Surrogate-model predictions

When interstitial Cl next to interstitial F in α-Al2O3 is calculated with surrogate HSE06, the binding energy (positive if they attract) (Cl_i(0) + F_i(-1) → Cl_i–F_i(-1)) is 0.59 eV.
We ran ML-estimated HSE06 on substitutional In on the C site adjacent to As substituting for Si in 4H-SiC (P63mc) and found that its binding energy (positive if they attract) (As_Si(+1) + In_C(-1) → As_Si–In_C(0)) is 0.97 eV.
When substitutional nitrogen on the oxygen sublattice beside a Fe_Hf substitution in monoclinic HfO2 is calculated with estimated HSE06 (remark: shallow levels aren't counted), the -2/-3 level, VBM-referenced is 3.87 eV.
When a B_Hf substitution next to boron in place of one hafnium atom in HfZrO4 (Pc) (an ordered alloy) is calculated with estimated HSE06 (remark: shallow levels aren't counted), the ε(0/-2) above the valence band maximum is 1.55 eV.
We ran estimated r2SCAN on vacancy-mediated Cl diffusion in ZrO2 (P42/nmc) (tetragonal, on O's site, paired with a vacancy of O, charge +1) and found that its activation energy for migration is 2.23 eV.
We ran ML-estimated HSE06 on a nearest-neighbor pair of an extra, interstitial sodium atom and fluorine substituting for nitrogen in wurtzite GaN and found that its pair binding energy for a Fermi level at the valence band's top is -1 eV.
We ran estimated HSE06 on a nearest-neighbor pair of selenium substituting for oxygen and aluminum at a gallium site in β-Ga2O3 and found that its binding energy with pair and constituents neutral is -0.14 eV.
When Ba on Ga's site next to Sn on Zn's site in crystalline InGaZnO4, with Ga and Zn ordered in rows is calculated with estimated HSE06, the fixed-charge binding energy (q = +2) is 0.19 eV.
We ran ML-HSE06 on a complex of Hf replacing an Al atom and a P atom occupying an Al site in w-AlN and found that its binding energy (positive if they attract) (Hf_Al(+1) + P_Al(0) → Hf_Al–P_Al(+1)) is 0.85 eV.